Estimated by a model fitted to DFT

Q: What does surrogate HSE06 give for Cd on Zn's site next to Hf on Zn's site in cubic ZnTe?
A: The binding energy at E_F = the valence band's top is 0.08 eV.

Task: estimate the estimated HSE06 result for N on Ge's site next to Ti on Ge's site in diamond-cubic Ge (Fd-3m).
Answer: binding energy associated with N_Ge(0) + Ti_Ge(0) → N_Ge–Ti_Ge(0) 0.87 eV

Task: estimate the estimated HSE06 result for an aluminum atom occupying a silicon site next to rhenium substituting for zirconium in zircon, ZrSiO4.
Answer: binding energy of the pair in charge state 0 0.5 eV

Q: What does surrogate HSE06 give for Na on Mo's site next to interstitial H in 2H-MoS2 (P63/mmc)?
A: The energy released by the reaction Na_Mo(-1) + H_i(+1) → Na_Mo–H_i(0) is 1.32 eV.

Task: estimate the ML-estimated HSE06 result for a Lu_Hf substitution paired with interstitial Fe in baddeleyite-type HfO2.
Answer: binding energy (positive if they attract) (Lu_Hf(-1) + Fe_i(-1) → Lu_Hf–Fe_i(-2)) 0.03 eV

Q: What does ML-predicted HSE06 give for a complex of a boron atom occupying a carbon site and an extra, interstitial lithium atom in 4H-SiC?
A: The energy gain upon B_C(0) + Li_i(+1) → B_C–Li_i(+1) is 0.63 eV.

Q: What does ML-predicted HSE06 give for the Zr-on-Cu substitution with Ga on the Cu sublattice as its nearest neighbour in cuprite Cu2O?
A: The binding energy for E_F pinned at the conduction band's bottom is -0.21 eV.

Q: What does estimated HSE06 give for the Ca_Si-V_O pair in orthorhombic Si2N2O?
A: The neutral complex dissociation energy is 4.16 eV.